Estimated by a model fitted to DFT

Calculations on the tetragonal Pt2Si(100)/cubic BN(110) interface with ML-r2SCAN+rVV10 (remark: this method failed a lab check: work of separation) yield a work of separation of 1 J/m².
With ML-r2SCAN+rVV10, we obtain for the cubic Ca(110)/hexagonal CuScO2(11-22) interface (remark: this method failed a lab check: work of separation) a work of separation of 2.26 J/m².
With ML-r2SCAN+rVV10, we obtain for Cmc21 WP2(010) on P4/mmm MnGa(001) a work of separation of 3.27 J/m².
Calculations on the cubic NdHg(111)/cubic Al(100) interface with ML-r2SCAN+rVV10 yield a work of separation of 1.91 J/m².
With ML-r2SCAN+rVV10, we obtain for the orthorhombic CaAg(010)/hexagonal NdGa2(10-11) interface a work of separation of 1.55 J/m².
With ML-r2SCAN+rVV10, we obtain for the W(110) (Pm-3n)/cubic Sc3InN(110) interface a work of separation of 3.45 J/m².
Calculations on the hexagonal Sc2O2S(0001)/cubic Mg3NF3(100) interface with ML-r2SCAN+rVV10 yield a work of separation of 0.91 J/m².
Calculations on the cubic LaMg(110)/hexagonal Nb4AlC3(0001) interface with ML-r2SCAN+rVV10 yield a work of separation of 2.79 J/m².
Calculations on the tetragonal TaMoN(001)/tetragonal Sr4As2O(101) interface with ML-r2SCAN+rVV10 (remark: this method failed a lab check: work of separation) yield a work of separation of 0.86 J/m².
Calculations on the hexagonal V2GaC(10-10)/monoclinic Ga2O3(100) interface with ML-r2SCAN+rVV10 (remark: this method failed a lab check: work of separation) yield a work of separation of 0.84 J/m².
Calculations on the orthorhombic Cu3Al(021)/tetragonal MgGeP2(110) interface with ML-r2SCAN+rVV10 (remark: this method failed a lab check: work of separation) yield a work of separation of 1.81 J/m².
Calculations on Fm-3m Ir2P(110) on P42/mnm NiF2(100) with ML-r2SCAN+rVV10 (remark: this method failed a lab check: work of separation) yield a work of separation of 0.62 J/m².
With ML-r2SCAN+rVV10, we obtain for the orthorhombic TiSi(001)/tetragonal WSi2(001) interface a work of separation of 3.12 J/m².
With ML-r2SCAN+rVV10, we obtain for the hexagonal VB2(10-12)/orthorhombic Zn2SnO4(010) [spinel (110)] interface (remark: this method failed a lab check: work of separation) a work of separation of 3.44 J/m².
Calculations on the cubic Cu(111)/orthorhombic Si2N2O(010) interface with ML-r2SCAN+rVV10 (remark: this method failed a lab check: work of separation) yield a work of separation of 1.72 J/m².
With ML-r2SCAN+rVV10, we obtain for Zr(0001) deposited on SiO2(110) (rutile type) (remark: this method failed a lab check: a work of adhesion's change between two substrates) a work of separation of 2.32 J/m².
With ML-r2SCAN+rVV10, we obtain for the orthorhombic Ta3S2(010)/tetragonal Cu2ZnGeSe4(001) interface (remark: this method failed a lab check: work of separation) a work of separation of 0.38 J/m².
With ML-r2SCAN+rVV10, we obtain for the tetragonal Ti2N(110)/hexagonal InN(0001)B interface (remark: this method failed a lab check: work of separation) a work of separation of 4.52 J/m².
Calculations on the cubic Nb3Au(111)/monoclinic TaTe2(20-1) interface with ML-r2SCAN+rVV10 yield a work of separation of 2.27 J/m².
With ML-r2SCAN+rVV10, we obtain for the orthorhombic PdSi(111)/orthorhombic RuB2(110) interface a work of separation of 3.11 J/m².
Calculations on Pm-3m TmMg(100) on I-42m NiSi3P4(100) with ML-r2SCAN+rVV10 (remark: this method failed a lab check: work of separation) yield a work of separation of 3.62 J/m².
With ML-r2SCAN+rVV10, we obtain for the cubic LaB6(111)/tetragonal Ti3Ge(101) interface a work of separation of 2.87 J/m².
Calculations on the orthorhombic CaBr2(010)/rhombohedral RbNdO2(10-14) interface with ML-r2SCAN+rVV10 yield a work of separation of 0.36 J/m².
With ML-r2SCAN+rVV10, we obtain for the rhombohedral RbIO3(11-20)/orthorhombic Y3GaO6(110) interface a work of separation of 0.79 J/m².
Calculations on the cubic NbC(100)/orthorhombic Ru4Si3(001) interface with ML-r2SCAN+rVV10 yield a work of separation of 2.86 J/m².
With ML-r2SCAN+rVV10, we obtain for I4/mmm ZrH2(101) on Pnma PdGe(011) a work of separation of 2.21 J/m².
Calculations on Pt(111) deposited on SiC(110) (zinc blende type) with ML-r2SCAN+rVV10 (remark: this method failed its lab check) yield a work of separation of 4.16 J/m².
With ML-r2SCAN+rVV10, we obtain for the rhombohedral HgIn(10-14)/cubic ThTe(110) interface a work of separation of 1.39 J/m².
With ML-r2SCAN+rVV10, we obtain for the cubic Co2FeAl(110)/cubic Ta(100) interface a work of separation of 4.23 J/m².
Calculations on Pnma Ni2Si(101) on Pm-3m MgAu(100) with ML-r2SCAN+rVV10 yield a work of separation of 2.7 J/m².
With ML-r2SCAN+rVV10, we obtain for the trigonal Ag2F(10-10)/monoclinic CoGe(001) interface a work of separation of 2.16 J/m².
With ML-r2SCAN+rVV10, we obtain for the orthorhombic TlI(010)/cubic BeS(110) interface a work of separation of 0.28 J/m².